Mg2PtO4 [Pbca] by ML-r2SCAN => estimated energy band gap 2.0 eV
BaSiO3(001)/Sr2Sn(001) stack by ML-r²SCAN+rVV10 (remark: this method failed a lab check) => ideal work of separation 0.8 J/m^2
InGaAs (In content 31.25%)/GaAsSb (Sb content 25%) heterojunction, (110) orientation, at the in-plane lattice constant of GaAs by ML-HSE06 + spin-orbit coupling (remark: this method failed a lab check) => hole barrier from In0.3125Ga0.6875As into GaAs0.75Sb0.25 -0.2 eV
Sc3ZnIn2 [P4/mmm, No. 123] by ML-r2SCAN => plasma frequency ω_p 3.3 eV
MoSeS [R3m, No. 160], H interstitial defect (H_i) by ML-r²SCAN+rVV10 with HSE06 band edges (remark: further charges may be stable) => (0/1+) CTL above the VBM 1.0 eV
Mg2Si(110)/Y2O3(110) heterostructure by ML-r²SCAN+rVV10 with HSE06 band edges => hole barrier from Mg2Si into Y2O3 4.1 eV
a-Bi0.92Te0.08O1.54 by ML-r²SCAN with HSE06's shift (remark: a learned potential made the glass; this method failed a lab check) => estimated Tauc bandgap E_g 3.0 eV
SrTiSi3O9 [P321] by ML-r2SCAN => direction-averaged coefficient of linear thermal expansion (CLTE) at 300 K 4 10⁻⁶/K
PbSm2ZrO7 [Pmma, No. 51], (001) facet by ML-r2SCAN (remark: 4f levels left out) => E_vac − E_VBM 6.1 eV
RbLaS2(10-14)/LaLuO3(001) heterostructure by ML-r²SCAN+rVV10 with HSE06 band edges => hole barrier from RbLaS2 into LaLuO3 0.5 eV
HfF4 [P21/c, No. 14] by ML-HSE06 => ion-clamped dielectric constant 2.5
ZnTe(110)/ZrC interface by ML-r2SCAN => γ_int 0.6 J/m^2